Machine-learning estimates, not calculations

Crystal	Symmetry	Case	Method	Result
GeO2	P3121	+1 state of B in interstitial configuration, α-quartz	ML-estimated r2SCAN	migration enthalpy 1.76 eV
AlAs	F-43m	C migration by the vacancy mechanism, zinc-blende, on As's site, paired with a vacancy of As, charge -2	ML-r2SCAN	migration barrier 2.56 eV
In2O3	Ia-3	0 state of Zn interstitial, bixbyite	surrogate r2SCAN	rate-limiting migration barrier 0.63 eV
rock-salt MgO	-	interstitial Sb, q = +3	ML-r2SCAN	diffusion barrier 2.17 eV
AlN	P63mc	Ta on interstitial sites carrying total charge +1, wurtzite	surrogate r2SCAN	migration enthalpy 1.71 eV
ZrO2	P21/c	interstitially diffusing Te in charge state 0, monoclinic	ML-HSE06	energy barrier for diffusion (excluding formation) 2.02 eV
Al2O3	-	Ta(Al) diffusing via V(Al) [-1], θ-phase	ML-estimated HSE06	activation energy for migration 2.82 eV
C	Fd-3m	mobile interstitial Nb [+1], diamond-cubic	ML-r2SCAN	activation energy for migration 3.31 eV
Si	-	I interstitial with charge -1, diamond-cubic	ML-HSE06	energy barrier for diffusion (excluding formation) 1.24 eV
CdTe	F-43m	Y_Cd–V_Cd complex, q = -1, zinc-blende	estimated r2SCAN	hopping barrier for long-range diffusion 1.29 eV
Sc2O3	-	Fe_i^+3, bixbyite	ML-r2SCAN	rate-limiting migration barrier 1.53 eV
TiO2	P42/mnm	Ga(i) with charge +1, rutile	estimated r2SCAN	rate-limiting migration barrier 0.91 eV